Predictions of a model fitted to DFT for possibly hypothetical materials (not first-principles results):

Compound & Space group & Functional & Estimated electronic band gap [eV] \\
\hline
bismuth bromide (BiBr$_3$) & P6$_3$/mmc, #194 & ML-HSE06 & 3.21 \\
Sn$_3$GeSe$_4$ & P2/c, #13 & ML-HSE06 & 0.29 \\
Al$_{14}$As$_3$N$_{11}$ & P3, #143 & ML-DD-r²SCANH with spin-orbit coupling & 3.19 \\
GdBi$_3$O$_6$ & P2/c, #13 & ML-HSE06 & 3.07 \\
MgMn$_2$Sb$_2$ & P$\bar{3}$m1, #164 & ML-HSE06 & 0.70 \\
ordered In$_{0.875}$Al$_{0.125}$Bi & F$\bar{4}$3m, cubic & ML-HSE06 & 0.00 \\
Ge$_3$WN$_6$ & P2$_1$, #4 & an ML model of an optimally tuned hybrid with spin-orbit coupling & 3.37 \\
Rb$_2$ReOCl$_5$ & I4mm, #107 & ML-HSE06 & 2.07 \\
NaY$_2$TlTe$_4$ & Pc, #7 & ML-G0W0 with spin-orbit coupling & 1.79 \\
C$_6$H$_6$FeN$_3$O$_2$S & P$\bar{1}$, #2 & ML-HSE06 & 2.81 \\
Li$_2$SrSiS$_4$ & I$\bar{4}$, #82 & ML-HSE06 & 4.07 \\
Ca$_2$BeZn$_3$Sb$_4$ & P$\bar{3}$m1, #164 & ML-evGW0 & 0.65 \\